Surrogate-model predictions

ML-estimated r2SCAN+rVV10 gives Fm-3m Cu(100) on P6/mmm LaZn5(10-10) a work of interfacial separation of 2.76 J/m^2.
ML-estimated r2SCAN+rVV10 gives P63/mmc Pt2Si3(0001) on P63/mmc Ti2GaN(0001) a work of interfacial separation of 4.42 J/m^2.
ML-estimated r2SCAN+rVV10 predicts that rhombohedral Ga₂O₃ (01-12) grown on cubic Cs₂PtCl₆ (100) has a work of interfacial separation of 0.26 J/m^2.
ML-estimated r2SCAN+rVV10 predicts that cubic NdHg (111) grown on cubic TiIr₃ (111) has a work of interfacial separation of 3.32 J/m^2.